Estimated by a model fitted to DFT

Compound, Theory, Remark, W_sep [J m⁻²]
Pm-3m ScAl3(110) on P-4m2 AlGaAs2(100) [zincblende (110)], ML-predicted r2SCAN+rVV10, this method failed a lab check: work of separation, 1.86
Pm-3m SrZrO3(110) on F-43m ZnSe(110), ML-predicted r2SCAN+rVV10, -, 1.15
Im-3m Li(110) on I4/mmm SrGa4(112), ML-predicted r2SCAN+rVV10, -, 1.42
Sb(0001) on NbB(111) (CrB structure), ML-predicted r2SCAN+rVV10, "this method has passed no lab check, and failed one on pairs that react", 1.48
ZrSi(111) (FeB structure) covered by Os(0001), ML-predicted r2SCAN+rVV10, "this method has passed no lab check, and failed one on pairs that react", 4.18
P4/mbm YB4(100) on I222 Ag2BaSnSe4(010), ML-predicted r2SCAN+rVV10, this method failed a lab check: work of separation, 1.96
P63/mmc Pt2B(0001) on Fd-3m Ti2C(100), ML-predicted r2SCAN+rVV10, -, 3.86
P4/mmm TiAl(101) on I-42d CuInSe2(101), ML-predicted r2SCAN+rVV10, this method failed a lab check: work of separation, 1.92
P4/mmm CuAu(110) on Fm-3m PbSe(100), ML-predicted r2SCAN+rVV10, this method failed a lab check: work of separation, 1.15
Fd-3m Ca2Ta2O7(110) on I4/mmm SrO2(001), ML-predicted r2SCAN+rVV10, -, 0.81
Fm-3m HfN(100) on Pnma PdSi(111), ML-predicted r2SCAN+rVV10, -, 2.32
Cmcm ZrTe5(010) on R-3m RbTmO2(0001), ML-predicted r2SCAN+rVV10, this method failed a lab check: work of separation, 0.34
Pm-3m SmRh(110) on P6_3/mmc Re(10-11), ML-predicted r2SCAN+rVV10, -, 3.89
P-6m2 LiPd(0001) on Pbcn Mo2C(111), ML-predicted r2SCAN+rVV10, -, 3.24
Fm-3m VH2(111) on Im-3m Mo(111), ML-predicted r2SCAN+rVV10, -, 3.37
PtSi(011) (MnP structure) covered by Mg(0001), ML-predicted r2SCAN+rVV10, "this method has passed no lab check, and failed one on pairs that react", 1.97
Pnma LaGaO3(100) on Ia-3 Dy2O3(110), ML-predicted r2SCAN+rVV10, -, 1.88
Pm-3n Nb3Sn(100) on P6/mmm BaAg5(11-21), ML-predicted r2SCAN+rVV10, -, 2.5
I4_1/amd Mo2N(100) on Fm-3m Cs2TeBr6(111), ML-predicted r2SCAN+rVV10, this method failed a lab check: work of separation, 0.88
Fm-3m Ir2P(110) on Pm-3m YbIn(110), ML-predicted r2SCAN+rVV10, -, 3.34
SrHfO3(001) (orthorhombic perovskite structure) covered by La(111), ML-predicted r2SCAN+rVV10, this method failed a lab check: a work of adhesion's change between two substrates, 1.64
C(111) (diamond structure) covered by Re(0001), ML-predicted r2SCAN+rVV10, this method failed its lab check, 2.68
P6_3/mmc Ti2AlN(0001) on P2_1/m ZrTe3(001), ML-predicted r2SCAN+rVV10, -, 2.38
Cmme Pb2OClF(010) on Amm2 KNbO3(100), ML-predicted r2SCAN+rVV10, -, 0.41